Surrogate-model predictions for known or invented materials (not simulated directly)

ML-DD-r2SCANH gives monoclinic MgZnHg<sub>4</sub>P<sub>4</sub> (Cm) a DD-r²SCANH E<sub>g</sub>(min. direct) − E<sub>g</sub>(fundamental) of 0.01 eV.
ML-DD-r2SCANH gives triclinic Mg<sub>10</sub>(O<sub>2</sub>)(PO<sub>4</sub>)<sub>6</sub> (P1) a DD-r²SCANH E<sub>g</sub>(min. direct) − E<sub>g</sub>(fundamental) of 0.03 eV.
ML-DD-r2SCANH with spin-orbit coupling predicts that BaAg2Se2 (Pnma) has a DD-r²SCANH E<sub>g</sub>(min. direct) − E<sub>g</sub>(fundamental) of 0.00 eV.
ML-DD-r2SCANH with spin-orbit coupling gives RaCu3(NH2)3ClF4 (P1) a DD-r²SCANH E<sub>g</sub>(min. direct) − E<sub>g</sub>(fundamental) of 0.04 eV.
ML-DD-r2SCANH with spin-orbit coupling predicts that monoclinic Co<sub>2</sub>Fe<sub>4</sub>TeSe<sub>5</sub> (Pm) has a DD-r²SCANH E<sub>g</sub>(min. direct) − E<sub>g</sub>(fundamental) of 0.06 eV.
ML-DD-r2SCANH with spin-orbit coupling gives orthorhombic Sn<sub>7</sub>Se<sub>15</sub> (Pca2<sub>1</sub>) a DD-r²SCANH E<sub>g</sub>(min. direct) − E<sub>g</sub>(fundamental) of 0.04 eV.
ML-DD-r2SCANH with spin-orbit coupling gives monoclinic GaTaO<sub>4</sub> (P2/c) a DD-r²SCANH E<sub>g</sub>(min. direct) − E<sub>g</sub>(fundamental) of 0.13 eV.
ML-DD-r2SCANH with spin-orbit coupling predicts that monoclinic Fr<sub>2</sub>AgAlF<sub>6</sub> (P2<sub>1</sub>/c) has a DD-r²SCANH E<sub>g</sub>(min. direct) − E<sub>g</sub>(fundamental) of 0.01 eV.
ML-DD-r2SCANH with spin-orbit coupling predicts that Sc2Sn2O7 (C2/m) has a DD-r²SCANH E<sub>g</sub>(min. direct) − E<sub>g</sub>(fundamental) of 0.02 eV.
ML-DD-r2SCANH with spin-orbit coupling gives monoclinic CaSe<sub>2</sub>O<sub>5</sub> (C2/c) a DD-r²SCANH E<sub>g</sub>(min. direct) − E<sub>g</sub>(fundamental) of 0.05 eV.
ML-DD-r2SCANH with spin-orbit coupling gives monoclinic CdH<sub>2</sub>Se<sub>2</sub>O<sub>8</sub> (P2<sub>1</sub>/c) a DD-r²SCANH E<sub>g</sub>(min. direct) − E<sub>g</sub>(fundamental) of 0.01 eV.
ML-DD-r2SCANH with spin-orbit coupling gives orthorhombic Ca<sub>6</sub>Ga<sub>5</sub>TeBrCl<sub>16</sub> (Pnma) a DD-r²SCANH E<sub>g</sub>(min. direct) − E<sub>g</sub>(fundamental) of 0.01 eV.
ML-DD-r2SCANH with spin-orbit coupling gives monoclinic Ga<sub>5</sub>P<sub>3</sub>Se<sub>3</sub> (Cc) a DD-r²SCANH E<sub>g</sub>(min. direct) − E<sub>g</sub>(fundamental) of 0.01 eV.
ML-DD-r2SCANH with spin-orbit coupling gives hexagonal Ba<sub>4</sub>Mg<sub>3</sub>IBrF<sub>12</sub> (P-6) a DD-r²SCANH E<sub>g</sub>(min. direct) − E<sub>g</sub>(fundamental) of 0.01 eV.
ML-DD-r2SCANH with spin-orbit coupling predicts that orthorhombic KBaCuSnSe<sub>4</sub> (I222) has a DD-r²SCANH E<sub>g</sub>(min. direct) − E<sub>g</sub>(fundamental) of 0.05 eV.
ML-DD-r2SCANH predicts that RaDyCdPSe2 (Pnma) (remark: 4f levels left out) has a DD-r²SCANH E<sub>g</sub>(min. direct) − E<sub>g</sub>(fundamental) of 0.01 eV.